a-BiGaTeSe (atomic ratio Bi:Ga:Te:Se = 27:4:11:58) / ML-r2SCAN with HSE06's shift (remark: a learned potential made the glass; this method failed a lab check) / predicted Tauc gap energy ET: 1.3 eV
a-TaGeSiSb (atomic ratio Ta:Ge:Si:Sb = 40:17:16:27) / ML-r2SCAN with HSE06's shift (remark: a learned potential made the glass; this method failed a lab check) / predicted Tauc gap energy ET: 2.0 eV
amorphous Si75Al14Zr11 oxynitride with 35% N / ML-r2SCAN with HSE06's shift (remark: a learned potential made the glass; this method failed a lab check) / predicted Tauc gap energy ET: 4.1 eV
amorphous Si74Na26 oxynitride with 58% N / ML-r2SCAN with HSE06's shift (remark: a learned potential made the glass; this method failed a lab check) / predicted Tauc gap energy ET: 4.8 eV
a-Si–Mg–O–N (33.6 at.% Si, 5.5 at.% Mg, 37.1 at.% O and 23.7 at.% N) / ML-r2SCAN with HSE06's shift (remark: a learned potential made the glass; this method failed a lab check) / predicted Tauc gap energy ET: 5.3 eV
a-Al15.8Si13Mg10.7O60.5 / ML-r2SCAN with HSE06's shift (remark: a learned potential made the glass; this method failed a lab check) / predicted Tauc gap energy ET: 5.8 eV
a-Hf–Ti–O–N (24.8 at.% Hf, 11.2 at.% Ti, 48 at.% O and 16 at.% N) / ML-r2SCAN with HSE06's shift (remark: a learned potential made the glass; this method failed a lab check) / predicted Tauc gap energy ET: 3.4 eV
a-Ti13.5Hf11.6Ta7.1O67.8 / ML-r2SCAN with HSE06's shift (remark: a learned potential made the glass; this method failed a lab check) / predicted Tauc gap energy ET: 4.3 eV
a-Si28.3Te5O66.7 / ML-r2SCAN with HSE06's shift (remark: a learned potential made the glass; this method failed a lab check) / predicted Tauc gap energy ET: 4.7 eV
amorphous Si10Se64Te26 / ML-r2SCAN with HSE06's shift (remark: a learned potential made the glass; this method failed a lab check) / predicted Tauc gap energy ET: 1.0 eV
a-Al–Si–O–N (21.1 at.% Al, 19.5 at.% Si, 36.8 at.% O and 22.6 at.% N) / ML-r2SCAN with HSE06's shift (remark: a learned potential made the glass; this method failed a lab check) / predicted Tauc gap energy ET: 5.2 eV
amorphous Nb59La23Si18 oxide / ML-r2SCAN with HSE06's shift (remark: a learned potential made the glass; this method failed a lab check) / predicted Tauc gap energy ET: 4.4 eV
a-Al20.6Zr11.8Si4.4O63.2 / ML-r2SCAN with HSE06's shift (remark: a learned potential made the glass; this method failed a lab check) / predicted Tauc gap energy ET: 5.5 eV
a-Hf18.5La14.5Al3.3O63.7 / ML-r2SCAN with HSE06's shift (remark: a learned potential made the glass; this method failed a lab check) / predicted Tauc gap energy ET: 5.5 eV
amorphous Ti42In31Te27 oxide / ML-r2SCAN with HSE06's shift (remark: a learned potential made the glass; this method failed a lab check) / predicted Tauc gap energy ET: 3.8 eV
a-Ta20.1La5.1Nb4.8O70 / ML-r2SCAN with HSE06's shift (remark: a learned potential made the glass; this method failed a lab check) / predicted Tauc gap energy ET: 4.5 eV
a-GaTeSe (atomic ratio Ga:Te:Se = 7:12:81) / ML-r2SCAN with HSE06's shift (remark: a learned potential made the glass; this method failed a lab check) / predicted Tauc gap energy ET: 1.1 eV
amorphous La75Ti18Al7 oxide / ML-r2SCAN with HSE06's shift (remark: a learned potential made the glass; this method failed a lab check) / predicted Tauc gap energy ET: 4.7 eV
a-La28.8Y7.9Si2.8O60.6 / ML-r2SCAN with HSE06's shift (remark: a learned potential made the glass; this method failed a lab check) / predicted Tauc gap energy ET: 5.1 eV
a-GaGeTe (atomic ratio Ga:Ge:Te = 15:16:69) / ML-r2SCAN with HSE06's shift (remark: a learned potential made the glass; this method failed a lab check) / predicted Tauc gap energy ET: 0.6 eV
a-Zr–Ba–Al–O–N (20.9 at.% Zr, 13.2 at.% Ba, 6 at.% Al, 51.5 at.% O and 8.4 at.% N) / ML-r2SCAN with HSE06's shift (remark: a learned potential made the glass; this method failed a lab check) / predicted Tauc gap energy ET: 3.9 eV
a-W22.9Si2.8O74.3 / ML-r2SCAN with HSE06's shift (remark: a learned potential made the glass; this method failed a lab check) / predicted Tauc gap energy ET: 4.0 eV
a-La22.4Ga15.4Ta1.6O60.6 / ML-r2SCAN with HSE06's shift (remark: a learned potential made the glass; this method failed a lab check) / predicted Tauc gap energy ET: 4.8 eV
a-Al15.3Hf13.8B8.2O62.8 / ML-r2SCAN with HSE06's shift (remark: a learned potential made the glass; this method failed a lab check) / predicted Tauc gap energy ET: 5.9 eV